A fitted model's guesses for materials that may not exist (not calculations).

At the ML-r2SCAN with HSE06 band edges level, Cl_O in B2O3 [Ibam] (remark: further charges may be stable) shows a (0/-) thermodynamic transition level above the valence band edge of 5.94 eV.

At the ML-r2SCAN+rVV10 with HSE06 band edges level, Tl vacancy in LiNdTl3InSe5 [P21/c] (remark: further charges may be stable; 4f levels left out) shows a (0/-) thermodynamic transition level above the valence band edge of 0.00 eV.

According to ML-r2SCAN with HSE06 band edges, Mg_La in BaLaSbO6 [P-31c] (remark: further charges may be stable) has a (0/-) thermodynamic transition level above the valence band edge of 1.37 eV.

At the ML-DD-RSH-CAM level, v_Cu in Cu2GeS3 [Fdd2] (remark: further charges may be stable) shows a (0/-) thermodynamic transition level above the valence band edge of 0.05 eV.

At the ML-HSE level, Ag_In in silver indium gallium selenide Ag2InGaSe4 [I-4] (remark: further charges may be stable) shows a (0/-) thermodynamic transition level above the valence band edge of 0.32 eV.

At the ML-HSE level, B on Si's site in Mg3Al2Si3O12 [Ia-3d] (remark: further charges may be stable) shows a (0/-) thermodynamic transition level above the valence band edge of 1.39 eV.

According to ML-r2SCAN with HSE06 band edges, Be_B in BaSb2B2O7 [R32] (remark: further charges may be stable) has a (0/-) thermodynamic transition level above the valence band edge of 0.70 eV.

According to ML-r2SCAN with HSE06 band edges, Be on B's site in AcAl15B4Se3O39 [P1] (remark: further charges may be stable) has a (0/-) thermodynamic transition level above the valence band edge of 1.52 eV.